ML estimates for materials that may not exist (not calculations)

Calculations on MgPtO₃ in R3c, rhombohedral with ML-r2SCAN yield a largest shear thickness coupling k2 of 1.2 %.
With ML-r2SCAN, we obtain for PtCdAlS₃ in Cm, monoclinic a largest shear thickness coupling k2 of 5.6 %.
Calculations on KMnP3O9 in P-6c2 with ML-r2SCAN+U and HSE06 yield a largest shear thickness coupling k2 of 0.3 %.
Calculations on Bi3AlS6 in Cmc21 with ML-r2SCAN+rVV10 and r2SCAN yield a largest shear thickness coupling k2 of 13.6 %.
With ML-r2SCAN, we obtain for AgHg₂GaS₄ in I4̄2m, tetragonal a largest shear thickness coupling k2 of 11.5 %.
Calculations on ordered Sn₀.₅Ge₀.₅S in C2, monoclinic with ML-r2SCAN+rVV10 and r2SCAN yield a largest shear thickness coupling k2 of 18.5 %.
With ML-r2SCAN, we obtain for Si4Ge4Te3S9 in P1 a largest shear thickness coupling k2 of 3.3 %.
With ML-r2SCAN, we obtain for ordered ZnTe₀.₇₅S₀.₂₅ in P4̄3m, cubic a largest shear thickness coupling k2 of 0.0 %.